Values estimated by a neural network for real and hypothetical materials (not first-principles results).

[ML-r²SCAN] Nb, dilute Y impurity: heat of solution from its element = 1.5 eV
[ML-GGA-PBEsol] MnFe3B8 (Pm): bulk modulus = 314 GPa
[ML-r²SCAN] amorphous Hf66Al30Ni4 (remark: a learned potential made the glass; the modulus is about 15% above a fully relaxed glass's): Young's modulus = 112 GPa
[ML-r²SCAN+rVV10] lead(111)/C-terminated Ti3AlC(111) (remark: this method failed a lab check): work of separation = 1.7 J/m²
[ML-r²SCAN] Nb2Ni2Pd (P4/mbm): estimated band gap = 0.0 eV
[an ML model of the study of adsorption in HSE06 (starting from r²SCAN+rVV10's structures)] Co1 Fe1 Ni2 (112) (I4/mmm, #139): adsorption energy of CO by HSE06 = -1.6 eV
[ML-r²SCAN] Ag4 Ga9 In20 Sr9 (P31m, #157): estimated band gap = 0.0 eV
[ML-r²SCAN] Zr3Ti3Au2 (Imm2): plasma frequency = 2.5 eV
[ML-r²SCAN with HSE06 band edges] N1 O4 Sc1 (I4_1/amd, #141), scandium self-interstitial, growth conditions most conducive to defect formation (remark: further charges may be stable): formation energy with Fermi level in mid gap = 5.1 eV
[ML-r²SCAN] Al1 Cd5 Pd1 Sc1 Y4 (I-42m, #121): shear modulus = 30 GPa
[ML-HSE] F24 Fe4 Ge3 (11-20) (R-3, #148), from the bulk band edges: ionization potential = 12.1 eV
[ML-r²SCAN+rVV10 with HSE06 band edges] R-3m molybdenum diboride (10-11)/P-4m2 InGaSb2(001) [zincblende (100)] stack (remark: this method failed a lab check): electron barrier = 0.1 eV